In place of calculations or measurements, all entries below give a machine-learned model's estimate of what the named method would yield. Some random noise has been added.

The table lists the ML-r2SCAN energy of segregation (dopant at the optimal interface site minus dopant in the semiconductor) for the ZrSi2/Si(110) interface with Sn occupying one Si site (remark: an idealized interface) as -0.7 eV.
If ML-r2SCAN is used for the Mo3Si/Ge(111) heterointerface hosting an extra O atom between lattice sites (remark: an idealized interface), the resulting bulk-to-interface segregation energy is about -0.7 eV.
In ML-r2SCAN, the dopant segregation energy associated with a single B atom replacing Si at the interface between amorphous AlO1.29N0.14 and Si(001) (remark: an idealized interface; a learned potential made the glass) is -0.7 eV.
Turning to one Sc atom in an interstitial position at the SiGe3(001) face beneath a layer of amorphous Tm0.7Al0.3O0.91N0.39 (remark: an idealized interface; a learned potential made the glass), the ML-r2SCAN solute segregation energy (energy with the dopant at its preferred interface site less that with it in the semiconductor) amounts to -5.1 eV.
For the segregation energy per dopant atom of the As-on-Ge substitution at the interface that Ge(111) forms with Al (remark: an idealized interface), ML-r2SCAN yields about -1.5 eV.
The best-site segregation energy (interface minus semiconductor interior) obtained with ML-r2SCAN for an interstitial B atom at the buried interface of TaGe2-covered Si(001) (remark: an idealized interface) is about -3.4 eV.
With exchange and correlation described by ML-r2SCAN, the interfacial dopant segregation energy for an extra Hf atom between lattice sites at the boundary between Ge(111) and a film of Ni2Si (remark: an idealized interface) is -3.1 eV.
We report the ML-r2SCAN segregation energy (dopant energy at the best interface site minus that inside the semiconductor) for a single Fe interstitial at the boundary between Si(110) and a film of Na (remark: an idealized interface) as about -1.8 eV.
Method: ML-r2SCAN; property: bulk-to-interface segregation energy; structure: a single W interstitial at the junction of Lu3Si5 (AlB2 type with ordered vacancies) and Si(111) (remark: an idealized interface); value: -1.85 eV.
For reference, the ML-r2SCAN best-site segregation energy for S at an interstitial site at the boundary between Si(001) and a film of Pt3In (remark: an idealized interface) is about -2.1 eV.
The energy of segregation (dopant at the optimal interface site minus dopant in the semiconductor) that ML-r2SCAN assigns to interstitial Co at the boundary between Si(001) and a film of amorphous Hf0.6Mg0.4O1.6 (remark: an idealized interface; a learned potential made the glass) is 0.0 eV.
The ML-r2SCAN data give the best-site segregation energy for the Ni3Sn4/Si(001) heterointerface hosting the Cr_i defect (remark: an idealized interface) as -2.0 eV.
[ML-r2SCAN] The segregation energy per atom (most stable interface position minus a position inside the semiconductor) for the S_i defect at the interface between Pt3Si and SiGe(001) (remark: an idealized interface) is -2.5 eV.
Applied to S at an interstitial site at the interface of Ge(110) with an overlayer of TaC (remark: an idealized interface), ML-r2SCAN gives the bulk-to-interface segregation energy as -2.4 eV.
Using ML-r2SCAN, we find that the segregation energy for C at a site normally held by Ge at the interface between Ta and Ge(001) (remark: an idealized interface) is -2.0 eV.
For an interstitial Cr atom in the interfacial region of PtGe (MnP type)/Si(001) (remark: an idealized interface), we find the ML-r2SCAN segregation energy per dopant atom to be -1.5 eV.
If you need the minimum segregation energy (interface minus semiconductor interior, at the most favourable site) for a single Sn atom replacing Ge where Ta5Sb4 (relaxed from COD 2008329) meets Ge(111) (remark: an idealized interface), ML-r2SCAN gives -0.2 eV.
If you need the energy of segregation (dopant at the optimal interface site minus dopant in the semiconductor) for an interface between Nb3Au2 and SiGe(110) containing one Sn atom in place of a host Si atom (remark: an idealized interface), ML-r2SCAN gives -0.2 eV.
